ML estimates for known or invented materials (not simulated directly):

- CuGeSiO5 in P21/m, Si and Ge on each other's sites, charge: 0: ML-r2SCAN+U formation energy of a pair of neighbouring anti-site defects 0.27 eV
- amorphous Si41Zn35W19In5 oxide: ML-r2SCAN+rVV10 (remark: a learned potential made the glass) modulus of elasticity in tension 58 GPa